Task: estimate the ML-r2SCAN+rVV10 result for Al3Sc(111) on SiC(11−20) (4H structure) (remark: this method failed a lab check).
Answer: work of separation 2.70 J/m²

Q: What does ML-r2SCAN+rVV10 give for the (1 0 3) surface plane of SrLaTe5At2Au (F222) (from the bulk band edges)?
A: The ionization potential is 5.09 eV.

Task: estimate the ML-r2SCAN with HSE06 band edges result for vanadium on the copper site in sulvanite-type VCu3Se4 (remark: further charges may be stable).
Answer: transition level above valence band (+1/0) 0.68 eV

Task: estimate the ML-DFT-r2SCAN result for the (10-1) surface of La2CuInSe5 (Cm).
Answer: surface energy 0.46 J/m²

Task: estimate the ML-r2SCAN with hybrid band edges result for the a-Y0.7Ge0.3O1.2N0.3/GaN insulator-semiconductor interface (remark: a learned potential made the glass; this method failed a lab check).
Answer: electron barrier 1.24 eV

Q: What does ML-r2SCAN+rVV10 give for monolayer PtTe2 on Mo(110)?
A: The unrelaxed work of separation is 1.95 J/m².

Q: What does ML-DFT-r2SCAN give for BaSbO2Cl (P-1)?
A: The mean electron mass is 1.14 electron masses.

Q: What does ML-DFT-r2SCAN give for LaNiZn (C2/m)?
A: The shear modulus is 23.1 GPa.

Task: estimate the ML-r2SCAN+rVV10 result for monolayer ZrS3 on Zn(0001).
Answer: unrelaxed work of separation 0.42 J/m²

Q: What does an ML model of a learned potential give for amorphous Y49Si34Ta17 oxynitride with 23% N?
A: The density is 5.11 g/cm³.

Q: What does ML-r2SCAN with HSE06's shift give for amorphous Sb20Ge24Se56 (remark: a learned potential made the glass; this method failed a lab check)?
A: The estimated Tauc gap is 1.16 eV.

Q: What does ML-DFT-r2SCAN give for Sc3Hf4Ge (R3m)?
A: The plasma frequency is 2.22 eV.

Q: What does ML-r2SCAN with HSE06 band edges give for interstitial H in ZrTiO4 (P-1) (in the growth that favours it most) (remark: further charges may be stable)?
A: The formation energy with Fermi level in mid gap is 0.14 eV.

Task: estimate the ML-DFT-r2SCAN result for the (2 0 1) surface plane of HfNb6Sb (Pm-3).
Answer: surface energy 2.18 J/m²

Task: estimate the ML-r2SCAN+rVV10 with HSE06 band edges result for Fd-3m ZrW2(111) on Pnnm RuAs2(010) (remark: this method failed a lab check).
Answer: electron barrier 0.03 eV

Q: What does ML-r2SCAN+rVV10 give for P4/nmm CaHI(001) on Pnma MgB4(101) (remark: this method failed a lab check)?
A: The work of separation is 0.37 J/m².